* Ba2Cd(BO3)2 (R-3m): ML-r²SCAN mean longitudinal polar phonon 45.6 meV
* HoBi2O4Br (P4/mmm): ML-r²SCAN mean longitudinal polar phonon 44.4 meV
* ordered Sr0.5Ca0.5CO3 (No. 26): ML-r²SCAN mean longitudinal polar phonon 49.8 meV
* Cd1 Te1 (No. 160): ML-r²SCAN+rVV10 and r²SCAN mean longitudinal polar phonon 20.5 meV
* C1 F1 (No. 186): ML-r²SCAN+rVV10 and r²SCAN mean longitudinal polar phonon 70.3 meV
* CsZn2(BO3)Br2 (R32): ML-r²SCAN mean longitudinal polar phonon 28.6 meV
* Ca2As2O7 (Imma): ML-r²SCAN mean longitudinal polar phonon 67.8 meV
* In1 N2 Y1 (No. 1): ML-r²SCAN mean longitudinal polar phonon 66.3 meV
* O5 Pa2 (No. 15): ML-r²SCAN mean longitudinal polar phonon 72.0 meV
* Ag1 Bi1 Sr1 Te3 (No. 11): ML-r²SCAN+rVV10 and r²SCAN mean longitudinal polar phonon 15.3 meV
* As1 Li1 O4 Rb2 (No. 36): ML-r²SCAN mean longitudinal polar phonon 34.9 meV
* Al1 In1 S3 (No. 11): ML-r²SCAN+rVV10 and r²SCAN mean longitudinal polar phonon 34.6 meV
* KCuFe2S4 (Cc): ML-r²SCAN mean longitudinal polar phonon 22.6 meV
* Ti(IO3)4 (P-1): ML-r²SCAN mean longitudinal polar phonon 57.9 meV
* AuC4ONH7Cl (C2/m): ML-r²SCAN+rVV10 and r²SCAN mean longitudinal polar phonon 33.8 meV
* Fr2 Pr7 Rb7 S28 Te5 (No. 2): ML-r²SCAN+rVV10 and r²SCAN mean longitudinal polar phonon 21.6 meV
* Ca1 Se1 (No. 225): ML-r²SCAN mean longitudinal polar phonon 32.4 meV
* N1 O1 Se2 Tb3 (No. 12): ML-r²SCAN mean longitudinal polar phonon 40.3 meV
* Ag1 S2 Y1 (No. 166): ML-r²SCAN mean longitudinal polar phonon 32.9 meV
* Ba4 In2 O2 S5 (No. 127): ML-r²SCAN+rVV10 and r²SCAN mean longitudinal polar phonon 32.5 meV
* Ag2 S1 Si1 Sr1 Te3 (No. 1): ML-r²SCAN+rVV10 and r²SCAN mean longitudinal polar phonon 15.5 meV
* Ag2 C3 F2 O9 Pb3 (No. 194): ML-r²SCAN+rVV10 and r²SCAN mean longitudinal polar phonon 30.9 meV
* KGeB3 (R-3m): ML-r²SCAN mean longitudinal polar phonon 44.7 meV
* Br2 O15 S4 (No. 1): ML-r²SCAN+rVV10 and r²SCAN mean longitudinal polar phonon 52.7 meV
* Ca6 In1 S11 Sc3 (No. 4): ML-r²SCAN+rVV10 and r²SCAN mean longitudinal polar phonon 36.1 meV
* CrAsO3 (R3m): ML-r²SCAN mean longitudinal polar phonon 77.2 meV
* Ag1 Au2 P1 S4 (No. 122): ML-r²SCAN+rVV10 and r²SCAN mean longitudinal polar phonon 23.8 meV
* UIn2Mo7O20 (I41/a): ML-r²SCAN mean longitudinal polar phonon 54.1 meV
* Mg2 O8 Ti3 (No. 166): ML-r²SCAN mean longitudinal polar phonon 79.3 meV
* ordered CdTe0.5S0.5 (No. 160): ML-r²SCAN+rVV10 and r²SCAN mean longitudinal polar phonon 27.8 meV
* Er1 In2 O14 Sb2 Y3 (No. 164): ML-r²SCAN mean longitudinal polar phonon 57.6 meV